Approximate values from a learned model for materials that may not exist

Within ML-r2SCAN+rVV10 with HSE06 band edges, a bromine-on-sulfur substitution (Br_S) in Cs2AuVS4 (Fddd, #70) (defect formation energy minimized over growth conditions) (remark: further charges may be stable) is found to have a formation energy for E_F in the middle of the band gap of 1.27 eV.